Machine-learning estimates, not calculations

Crystal; Functional; Remark; Separation work [J/m²]
NbGa₃(112)/Pt₂Si(112) interface; ML-predicted r2SCAN+rVV10; -; 3.04
FeNi(001)/Ta₃I₇(001) interface; ML-predicted r2SCAN+rVV10; this method failed a lab check: work of separation; 0.39
PrB₆(111)/YRh₂(111) interface; ML-predicted r2SCAN+rVV10; -; 2.78
PtSb(101̄0)/WB(001) interface; ML-predicted r2SCAN+rVV10; -; 1.74
LiPd(101̄0)/YScO₃(100) interface; ML-predicted r2SCAN+rVV10; this method failed a lab check: work of separation; 1.58
Cs(110)/Ge₂As₂Te₅(0001) interface; ML-predicted r2SCAN+rVV10; this method failed a lab check: work of separation; 0.84
Ni₂Ge(001)/GdAlO₃(100) interface; ML-predicted r2SCAN+rVV10; this method failed a lab check: work of separation; 1.99
ScTe(101̄0)/Ni₂B(101) interface; ML-predicted r2SCAN+rVV10; -; 1.64
ZrRu(110)/WSi₂(110) interface; ML-predicted r2SCAN+rVV10; -; 4.21
Ag₃Sn(100)/InSe(0001) [P6₃/mmc] interface; ML-predicted r2SCAN+rVV10; this method failed a lab check: work of separation; 0.4
TiSi₂(010) [Fddd]/Ag(100) interface; ML-predicted r2SCAN+rVV10; -; 2.02
MgPd(110)/LiGa(110) interface; ML-predicted r2SCAN+rVV10; -; 2.11
PtSn₂(110)/Mo(100) interface; ML-predicted r2SCAN+rVV10; -; 3.13
P-31c Ti3O(0001) on P42/mnm TaO2(100); ML-predicted r2SCAN+rVV10; -; 4.45
Pm-3m NiAl(111) on Im-3m Ta(110); ML-predicted r2SCAN+rVV10; -; 4.31
Pm-3n Nb3Pt(110) on Pm-3m YAg(100); ML-predicted r2SCAN+rVV10; -; 3.98